A fitted model's guesses for possibly hypothetical materials.

Formula, Space group, Method, Static dielectric constant
PbHf6O13, "P-1, triclinic", ML-DFT-r2SCAN, 26.8
BaSrBiInO6, "P42/nnm, tetragonal", ML-r²SCAN and r²SCAN+rVV10, 20.2
CoSiO3, C2/c, ML-r²SCAN+U and HSE06, 7.6
Mg6SnO8, Fm-3m, ML-r²SCANh, 9.2
Na4C3S4NO4, P1, ML-DFT-r2SCAN, 5.66
Ti2Cd3S10, "Pmn21, orthorhombic", "ML-r²SCAN+U, with HSE06's ε∞", 16.3
Ti(PO4)F, "Pnma, orthorhombic", ML-DFT-r2SCAN, 16.3
BeSc2Se4, "Pnma, orthorhombic", ML-r²SCAN and r²SCAN+rVV10, 14.9